Predictions of a model fitted to DFT for known or invented materials

TaO(AsO4) (P2_12_12_1), (As_Ta + Ta_As) defect complex, charge: 0 by ML-r2SCAN meta-GGA → defect formation energy E_form of a closely spaced antisite pair 1.83 eV
sodium monoxide (P4_2/mnm), (100) facet by ML-r2SCAN meta-GGA → ionization potential 2.85 eV
Sr2PbTeO6 (C2/m) by ML-r2SCAN meta-GGA → electronic contribution to the dielectric constant from r2SCAN 4.39
LiMnSb3O10 (P42nm) by ML-r2SCAN+U → predicted band gap 1.50 eV
Zn7Be8RuS16 (P1), (-111) facet by ML-r2SCAN meta-GGA → ionization potential 5.28 eV
Ca0.5Pb0.5Zr0.5Hf0.5O3–LaInO3 heterointerface, coherently strained to (001)-oriented Sr0.5Pb0.5HfO3 by an ML model of a dielectric-dependent hybrid + SOC (remark: this method failed a lab check) → ΔEc (LaInO3 relative to Ca0.5Pb0.5Zr0.5Hf0.5O3) -0.44 eV
SrMn3P2 (R-3) by ML-r2SCAN meta-GGA → predicted band gap 0.00 eV
La2CuTe4 (P21/m) by ML-r2SCAN+rVV10 (remark: without LO-TO splitting) → top zone-centre optical mode 194 cm-1
gold (Fm-3m), Si at infinite dilution by ML-r2SCAN meta-GGA → E_sol relative to the pure solute element 0.98 eV
Ba3IrN3 (P6_3/m), (10-12) facet by ML-GGA-PBEsol → γ_surf 0.60 J m-2
Au(111) coating on CaF2(110) by ML-r2SCAN+rVV10 (remark: this method failed a lab check) → work of separation 0.47 J m-2
Li2TaSbO6 (R3) by ML-r2SCAN meta-GGA → hole effective mass 3.6 m₀
Ag4Ru4O13 (F-43m) by ML-r2SCAN meta-GGA → enthalpy of formation -0.75 eV per atom
strontium vanadate fluoride (P6_3/m), chlorine atom occupying an oxygen lattice site by ML-HSE06 hybrid DFT (remark: further charges may be stable) → trap level Et − Ev (+/0) 3.35 eV
AgMg(110) coating on BP(110) by ML-r2SCAN+rVV10 (remark: this method failed a lab check) → work of separation 1.70 J m-2
CuPd(110) coating on ThO2(110) by ML-r2SCAN+rVV10 with HSE06 band edges → Schottky barrier height for electrons 3.56 eV
AgMg(110) coating on CaTiO3(001) by ML-r2SCAN+rVV10 with HSE06 band edges → Schottky barrier height for electrons 0.10 eV
Sr4SbAsO (I4mm), carbon atom occupying an oxygen lattice site, in the growth that favours it most by ML-r2SCAN+rVV10 with HSE06 band edges (remark: further charges may be stable) → formation energy with the Fermi level at midgap 2.62 eV
Zr2H5C2N3O5 (P-1) by ML-r2SCAN+rVV10 → bulk elastic modulus 41.3 GPa
Si3P4 (P-43m), interstitial H by ML-HSE06 hybrid DFT (remark: further charges may be stable) → trap level Et − Ev (+/0) 0.93 eV
As2TeS2 (C2/m), sulfur-on-tellurium antisite defect by ML-r2SCAN+rVV10 with HSE06 band edges (remark: further charges may be stable) → trap level Et − Ev (+/0) 0.07 eV
GaBi5Te8Se8 (R3m) by ML-r2SCAN meta-GGA → electronic contribution to the dielectric constant from r2SCAN 18.4
amorphous Si49Y33Al18 oxide by ML-r2SCAN+rVV10 (remark: a learned potential made the glass) → mass per unit volume 3.49 g cm⁻³
Li3SbO3 (R3) by ML-HSE06 hybrid DFT → electronic part of the relative permittivity (εel) 3.30
nickel (Im-3m), Sn at infinite dilution by ML-r2SCAN meta-GGA → E_sol relative to the pure solute element 0.05 eV
AlP–In0.1875Al0.6875Ga0.125P heterointerface, coherently strained to (110)-oriented GaAs by ML-HSE06 + SOC (remark: this method failed a lab check) → ΔEc (In0.1875Al0.6875Ga0.125P relative to AlP) 0.20 eV
Ca2Ir5Cu5 (Pmmm) by ML-r2SCAN meta-GGA → enthalpy of formation -0.18 eV per atom
Fe2Rh (I4/mmm), (116) facet by ML-r2SCAN+rVV10 → workfunction 4.34 eV
Zr (P63/mmc), dilute Sn solute by ML-r2SCAN meta-GGA → E_sol relative to the pure solute element -1.29 eV
LaZn/Ge(001) Schottky junction by ML-r2SCAN with HSE06 band edges (remark: this method failed a lab check) → Schottky barrier height for electrons 0.27 eV
TaP(001) [I4_1md]/NdGaO3(001) [Pnma] Schottky contact by ML-r2SCAN+rVV10 with HSE06 band edges (remark: this method failed a lab check; 4f levels left out) → Schottky barrier height for electrons 1.83 eV
MgZnBeS3 (Pca2_1) by ML-r2SCAN+rVV10 → hole effective mass 1.20 m₀